Estimates from a network trained on simulations for possibly hypothetical materials (not simulated directly):

Within ML-r2SCAN+U, NiMgGd2O6 in R-3, no. 148 is found to have an elastic constant (C33) of 277 GPa.

Within ML-DFT (r2SCAN), Sn2Au2Mg2Ca in R-3m, no. 166 is found to have an elastic constant (C33) of 77 GPa.